These calculated values have been blurred a little, so none is exact.

Question: For Bi_As at the AlAs/GaAs(001) interface (1.56 x 10^14 cm^-2), what is the change in the band offsets of AlAs relative to GaAs in approximate HSE06? Answer: about 0.0 eV.
Note on the complex formed by N at a substitutional site and O at an interstitial site (N_Ge–O_i) in diamond-cubic Ge: trap level Et − Ev (0/-) with approximate r2SCAN is about 0.21 eV.
The approximate r2SCAN value of the segregation energy relative to bulk silicon for S substituting for Si at the interface between GaP and the Si(001) substrate (1.69 x 10^14 cm^-2) is -0.3 eV.
Next is V_Ge-mediated La_Ge diffusion in rutile GeO2 (-5 charge state), where approximate HSE06 puts the energy at the top of the highest solute-atom jump at 1.14 eV.
For the complex formed by B substituting for Si and a N-on-O antisite (B_Si–N_O) in Si2N2O (Cmc21), the pairing energy (energy cost of separating the pair) for neutral defects expected from approximate HSE06 is 1.03 eV.
With the approximate HSE06+SOC functional, the conduction band offset (InAs0.8125Sb0.1875 relative to AlAs0.3125Sb0.6875) for the AlAs1−xSbx (x = 0.6875)/InAs1−xSbx (x = 0.1875) heterojunction, pseudomorphic on InAs(001) works out to -1.13 eV.
The predicted energy at the top of the highest solute-atom jump for V_Ga-mediated In_Ga diffusion in wurtzite GaN (-3 charge state), using approximate HSE06, is about 1.16 eV.
The approximate HSE06 number for the metastable trap depth Ec − Et (-/2-) of Mg on Hf's site next to Sc on Hf's site in HfO2 (Pca21) is about 4.08 eV.
Next is a SnS2/GeH van der Waals heterostructure (remark: unreliable, as it has next to no gap), where approximate r2SCAN+rVV10 with HSE06 band edges puts the conduction band offset (SnS2 relative to GeH) at about -1.57 eV.
Modelling the O-on-As or O-on-P substitutional defect at the interface of In0.5Al0.5As on (001) InP (1.43 x 10^14 cm^-2) with approximate r2SCAN, one finds that the interfacial segregation energy relative to bulk InP is about -0.36 eV.
The short answer is that the approximate HSE06 pairing energy (energy cost of separating the pair) for Fermi level at the valence band maximum for the complex formed by Ge substituting for Al and Zr substituting for Al (Ge_Al–Zr_Al) in sapphire (Al2O3) is about -0.53 eV.
For Fd-3m C(110) on F-43m BP(110), approximate r2SCAN+rVV10 with HSE06 band edges gives the conduction band offset (C relative to BP) as about 2.12 eV.
In this work, the EF − Ev at the interface for the Fe3Be/SiO2 interface (remark: a learned potential made the glass; doubtful) at the approximate r2SCAN with HSE06 band edges level is 5.27 eV.
Method: approximate HSE06; property: energy at the top of the highest solute-atom jump; structure: V_Mg-mediated Cu_Mg diffusion in rock-salt MgO (-2 charge state, unpaired electrons: 1) (remark: The lowest form has the vacancy as far from the guest as the definition allows, so they may repel, and be kept together only by the definition); value: 1.04 eV.
The predicted pairing energy (energy cost of separating the pair) for Fermi level in the middle of the gap for Be on Ga's site next to S on O's site in β-Ga2O3 (C2/m), using approximate HSE06, is 0.71 eV.
Going by approximate r2SCAN+rVV10, the separation work for P-31c Ti6O(10-10) on I4/m Ti5Se4(100) should be 2.0 J/m2.
